Machine-learning estimates, not calculations

Formula, Symmetry, Case, Method, Remark, Result
aluminum oxide, "C2/m, monoclinic", "chromium hopping between interstitial positions, θ-phase, +2 charge state", estimated HSE, -, migration barrier 0.75 eV
zinc-blende aluminum arsenide, -, oxygen–calcium complex (O_As–Ca_Al), ML-predicted HSE, -, binding energy (positive if bound) for Ca_Al^-1 + O_As^+1 -> (Ca_Al–O_As)^0 1.73 eV
bixbyite indium(III) oxide, -, vacancy–silver complex (V_In–Ag_In), ML-HSE, -, binding energy (positive if bound) for Ag_In^0 + V_In^+2 -> (Ag_In–V_In)^+2 1.31 eV
monoclinic hafnia, "P21/c, monoclinic", lanthanum–indium complex (La_Hf–In_Hf), ML-HSE, -, binding energy (positive if bound) for neutral pair from neutral constituents 1.25 eV
IGZO, "P2/m, monoclinic", "vacancy–titanium complex (V_Ga–Ti_Zn), an ordered alloy", ML-HSE, shallow levels aren't counted, (+2/0) charge transition level below the CBM 2.07 eV
yttria, "Ia-3, cubic", "vanadium hopping between interstitial positions, bixbyite, +1 charge state", ML-predicted r²SCAN, -, migration barrier 1.7 eV
alpha-quartz silica, -, sodium–magnesium complex (Na_Si–Mg_Si), ML-HSE, -, binding energy (positive if bound) for Mg_Si^0 + Na_Si^+1 -> (Mg_Si–Na_Si)^+1 4.1 eV
diamond (carbon), -, iron–hydrogen complex (Fe_i–H_C), ML-predicted HSE, -, binding energy (positive if bound) for Fermi level at the valence band maximum 5.31 eV
ZnTe, F-43m, "C migration by the interstitial mechanism, zinc-blende, charge +2", ML-estimated r²SCAN, -, migration barrier 0.72 eV
bixbyite scandia, -, chlorine–molybdenum complex (Cl_i–Mo_Sc), estimated HSE, -, binding energy (positive if bound) for Mo_Sc^+1 + Cl_i^-1 -> (Mo_Sc–Cl_i)^0 1.08 eV
tetragonal germania, -, hafnium–carbon complex (Hf_Ge–C_Ge), estimated HSE, -, binding energy (positive if bound) for neutral pair from neutral constituents 0.43 eV
wurtzite gallium nitride, "P63mc, hexagonal", fluorine–vacancy complex (F_i–V_N), surrogate HSE, -, binding energy (positive if bound) for Fermi level in the middle of the gap 1.72 eV
hafnon (hafnium silicate), -, vacancy–cadmium complex (V_Hf–Cd_Hf), estimated HSE, -, binding energy (positive if bound) for Fermi level in the middle of the gap -1.99 eV
wurtzite aluminum nitride, -, iron–arsenic complex (Fe_Al–As_N), ML-HSE, shallow levels aren't counted, (+3/+2) charge transition level above the VBM 0.41 eV
tungsten diselenide, "P63/mmc, hexagonal", "titanium hopping between interstitial positions, bulk 2H, +1 charge state", ML-r²SCAN, -, migration barrier 1.59 eV
monoclinic gallium(III) oxide, -, chromium–titanium complex (Cr_i–Ti_Ga), ML-HSE, -, binding energy (positive if bound) for neutral pair from neutral constituents 0.12 eV
diamond cubic silicon, -, substitutional vanadium complexed with substitutional arsenic, surrogate HSE, -, binding energy (positive if bound) for As_Si^+1 + vanadium_Si^+1 -> (As_Si–vanadium_Si)^+2 -0.2 eV
4H-SiC, P63mc, Zn on C's site next to interstitial Cl, ML-predicted HSE, shallow levels aren't counted, (+1/0) charge transition level above the VBM 0.96 eV
rutile tin dioxide, "P42/mnm, tetragonal", beryllium–indium complex (Be_i–In_Sn), ML-HSE, -, binding energy (positive if bound) for In_Sn^-1 + Be_i^+2 -> (In_Sn–Be_i)^+1 1.2 eV
cubic indium phosphide, "F-43m, cubic", gallium–cadmium complex (Ga_P–Cd_In), surrogate HSE, -, binding energy (positive if bound) for neutral pair from neutral constituents 1.29 eV
zinc-blende SiGe, -, "sulfur–boron complex (S_Ge–B_Ge), an ordered alloy", ML-HSE, shallow levels aren't counted, (+1/0) charge transition level above the VBM 0.82 eV
zinc-blende gallium arsenide, -, tantalum–oxygen complex (Ta_Ga–O_As), ML-estimated HSE, shallow levels aren't counted, (+1/0) charge transition level above the VBM 0.99 eV
NiSi2, Fm-3m, "Sn migration by the vacancy mechanism, fluorite-type, on Si's site, paired with a vacancy of Si", surrogate r²SCAN, -, migration barrier 1.84 eV
diamond-cubic germanium, -, tellurium–gallium complex (Te_Ge–Ga_Ge), ML-HSE, -, binding energy (positive if bound) for Ga_Ge^-1 + Te_Ge^+2 -> (Ga_Ge–Te_Ge)^+1 0.83 eV